Estimates for ideal, clean interfaces

[surrogate r²SCAN+rVV10] cubic LiZnN (110) covered by cubic Pd (110) (remark: this method failed a lab check: work of separation): work of separation = 2.46 J/m²
[surrogate r²SCAN+rVV10] I41md TaP(101) on Fm-3m Ni(111): work of separation = 4.04 J/m²
[surrogate r²SCAN+rVV10] Y (0001)/SrF2 (110) stack (remark: this method failed a lab check: a work of adhesion's change between two substrates): work of separation = 0.82 J/m²
[surrogate r²SCAN+rVV10] monoclinic CuAl (11-2) covered by hexagonal ThNi2 (0001): work of separation = 4.08 J/m²
[surrogate r²SCAN+rVV10] orthorhombic ScAlN2 (010) [wurtzite (10-10)] covered by cubic SrF2 (110): work of separation = 1.18 J/m²
[surrogate r²SCAN+rVV10] cubic Si (100) covered by cubic Co (100) (remark: this method failed a lab check: work of separation): work of separation = 3.48 J/m²
[surrogate r²SCAN+rVV10] Pm-3m LaMg(100) on Fm-3m Rb2Se(110) (remark: this method failed a lab check: work of separation): work of separation = 0.61 J/m²
[surrogate r²SCAN+rVV10] rhombohedral Ba3Nb2O8 (0001) covered by cubic CeO2 (111): work of separation = 0.45 J/m²
[surrogate r²SCAN+rVV10] orthorhombic Pd2B (101) covered by orthorhombic Y3Ge4 (001): work of separation = 2.56 J/m²
[surrogate r²SCAN+rVV10] TiO2 (101) [P4_2/mnm] covered by tetragonal SnO2 (100): work of separation = 2.11 J/m²
[surrogate r²SCAN+rVV10] cubic Li3Sb (111) covered by tetragonal CoPt (001) (remark: this method failed a lab check: work of separation): work of separation = 2.17 J/m²
[surrogate r²SCAN+rVV10] Im-3m Cs(110) on P63/mmc Cd(0001): work of separation = 0.6 J/m²
[surrogate r²SCAN+rVV10] cubic SrZrO3 (110) covered by orthorhombic YGe (111) (remark: this method failed a lab check: work of separation): work of separation = 1.55 J/m²
[surrogate r²SCAN+rVV10] orthorhombic Ba2PdF6 (100) covered by rhombohedral Ca2AsI (10-14): work of separation = 1.25 J/m²
[surrogate r²SCAN+rVV10] cubic Fe3Si (100) covered by cubic Ir (110): work of separation = 5.77 J/m²
[surrogate r²SCAN+rVV10] cubic SiC2N4 (110) covered by hexagonal Hf5Al3N (10-10) (remark: this method failed a lab check: work of separation): work of separation = 0.67 J/m²
[surrogate r²SCAN+rVV10] rhombohedral CaPtF6 (01-12) covered by cubic InP (110): work of separation = 0.7 J/m²
[surrogate r²SCAN+rVV10] orthorhombic Ni2Si (001) covered by monoclinic Hf2Te (001): work of separation = 2.19 J/m²
[surrogate r²SCAN+rVV10] hexagonal CdS (11-20) covered by cubic Mo (100) (remark: this method failed a lab check: work of separation): work of separation = 2.34 J/m²
[surrogate r²SCAN+rVV10] cubic SrTl (100) covered by hexagonal MgB2 (10-10): work of separation = 1.97 J/m²
[surrogate r²SCAN+rVV10] I4/mcm Ta2Ni(110) on Fd-3m C(111) (remark: this method failed a lab check: work of separation): work of separation = 6.97 J/m²
[surrogate r²SCAN+rVV10] cubic YNiBi (110) covered by hexagonal ZrB2 (0001) (remark: this method failed a lab check: work of separation): work of separation = 3.04 J/m²
[surrogate r²SCAN+rVV10] cubic LiI (111) covered by tetragonal Ba2PbO4 (112): work of separation = 0.89 J/m²
[surrogate r²SCAN+rVV10] I4/mmm WSi2(001) on Fm-3m ScAs(100): work of separation = 1.56 J/m²
[surrogate r²SCAN+rVV10] rhombohedral Ba3As2O8 (0001) covered by cubic NbIr3 (111) (remark: this method failed a lab check: work of separation): work of separation = 0.96 J/m²
[surrogate r²SCAN+rVV10] Fm-3m SrF2(111) on I4/mmm Ba2ZnN2(101): work of separation = 0.29 J/m²
[surrogate r²SCAN+rVV10] cubic Ag (111) covered by cubic Co2MnSi (111): work of separation = 2.66 J/m²
[surrogate r²SCAN+rVV10] Ni (001)/Li-ended LiAlO2 (101) stack (remark: this method failed a lab check: a work of adhesion's change between two substrates): work of separation = 0.96 J/m²
[surrogate r²SCAN+rVV10] cubic K (100) covered by tetragonal MnIr (110): work of separation = 1.3 J/m²
[surrogate r²SCAN+rVV10] P42/mnm MgSb2O6(100) on Fm-3m RbF(100): work of separation = 0.28 J/m²
[surrogate r²SCAN+rVV10] orthorhombic Cu3AsS4 (010) covered by trigonal Zr5Te6 (10-10) (remark: this method failed a lab check: work of separation): work of separation = 0.99 J/m²
[surrogate r²SCAN+rVV10] tetragonal WO3 (001) covered by cubic ThN (100) (remark: this method failed a lab check: work of separation): work of separation = 2.6 J/m²